Estimates for ideal, clean interfaces

Na(110) in contact with Y-ended YB2(0001) by surrogate r²SCAN+rVV10 (remark: this method has passed no lab check, and failed one on pairs that react) → work of separation 0.93 J/m²
cubic LaPt2(110)/orthorhombic NbB(001) interface by surrogate r²SCAN+rVV10 → work of separation 3.71 J/m²
tetragonal Y2BiO2(103)/cubic HoTl(110) interface by surrogate r²SCAN+rVV10 → work of separation 1.45 J/m²
hexagonal Pd2Si(10-10)/orthorhombic BaAg2(112) interface by surrogate r²SCAN+rVV10 → work of separation 2.17 J/m²
cubic Al(111)/cubic Bi2Ir2O7(100) interface by surrogate r²SCAN+rVV10 → work of separation 3.13 J/m²
orthorhombic NiSi(001)/hexagonal Ho(10-10) interface by surrogate r²SCAN+rVV10 → work of separation 3.67 J/m²
SiO2(110) [I-42d]/orthorhombic CdUO4(010) interface by surrogate r²SCAN+rVV10 → work of separation 1.93 J/m²
tetragonal Y2Ge2O7(001)/cubic RbBr(100) interface by surrogate r²SCAN+rVV10 → work of separation 0.56 J/m²
Pb(111) on Re-ended ReB2(0001) (rhenium diboride structure) by surrogate r²SCAN+rVV10 (remark: this method has passed no lab check, and failed one on pairs that react) → work of separation 2.55 J/m²
cubic Cu3Au(100)/rhombohedral Sr3P2O8(01-12) interface by surrogate r²SCAN+rVV10 (remark: this method failed a lab check: work of separation) → work of separation 0.82 J/m²
cubic Cu(110)/tetragonal V3B2(201) interface by surrogate r²SCAN+rVV10 → work of separation 3.8 J/m²
Zr(0001) in contact with rutile-type TiO2(110) by surrogate r²SCAN+rVV10 (remark: this method failed a lab check: a work of adhesion's change between two substrates) → work of separation 3.33 J/m²
P63/mmc Na3As(0001) on P6322 BaAl2O4(0001) by surrogate r²SCAN+rVV10 → work of separation 2.13 J/m²
cubic Na2Te(111)/hexagonal PbI2(0001) interface by surrogate r²SCAN+rVV10 → work of separation 0.16 J/m²
hexagonal YB2(10-10)/cubic Co(111) interface by surrogate r²SCAN+rVV10 → work of separation 5.19 J/m²
P63/mmc AuSn(10-11) on C2/c LaNbO4(010) by surrogate r²SCAN+rVV10 (remark: this method failed a lab check: work of separation) → work of separation 0.54 J/m²
I41/amd MoB(001) on P-3m1 MgI2(01-11) by surrogate r²SCAN+rVV10 (remark: this method failed a lab check: work of separation) → work of separation 0.52 J/m²
orthorhombic TiSi(110)/hexagonal TaB2(10-12) interface by surrogate r²SCAN+rVV10 → work of separation 3.06 J/m²
tetragonal TiAl(001)/rhombohedral Ti2O3(0001) interface by surrogate r²SCAN+rVV10 → work of separation 2.76 J/m²
Mo(110) in contact with BaSO4(100) by surrogate r²SCAN+rVV10 (remark: this method failed a lab check: a work of adhesion's change between two substrates) → work of separation 0.82 J/m²
trigonal Sc2C(01-11)/tetragonal CuGaSe2(101) interface by surrogate r²SCAN+rVV10 (remark: this method failed a lab check: work of separation) → work of separation 1.95 J/m²
rhombohedral CuInO2(11-20)/tetragonal MgH2(110) interface by surrogate r²SCAN+rVV10 → work of separation 1.09 J/m²
tetragonal Pa(110)/4H SiC(0001)A interface by surrogate r²SCAN+rVV10 (remark: this method failed a lab check: work of separation) → work of separation 5.43 J/m²
cubic CaSe(100)/rhombohedral AlF3(0001) interface by surrogate r²SCAN+rVV10 → work of separation 0.37 J/m²
cubic GeTe(100)/orthorhombic RuP2(010) interface by surrogate r²SCAN+rVV10 → work of separation 1.23 J/m²
TiN(001) in contact with diamond-type C(110) by surrogate r²SCAN+rVV10 (remark: this method failed its lab check) → work of separation 2.77 J/m²
cubic HfW2(100)/tetragonal MgAs4(100) interface by surrogate r²SCAN+rVV10 (remark: this method failed a lab check: work of separation) → work of separation 3.71 J/m²
V(110) in contact with ZrN(001) by surrogate r²SCAN+rVV10 (remark: this method has passed no lab check, and failed one on pairs that react) → work of separation 3.3 J/m²
rhombohedral TlBiTe2(01-12)/rhombohedral RbLaS2(10-14) interface by surrogate r²SCAN+rVV10 → work of separation 0.34 J/m²
Pm-3m FeNi3(111) on Pm-3m RuAl(110) by surrogate r²SCAN+rVV10 → work of separation 4.43 J/m²
cubic MnSe(100)/tetragonal BaO2(001) interface by surrogate r²SCAN+rVV10 → work of separation 1.05 J/m²
tetragonal NbAs(101)/cubic TiTc(100) interface by surrogate r²SCAN+rVV10 → work of separation 4.51 J/m²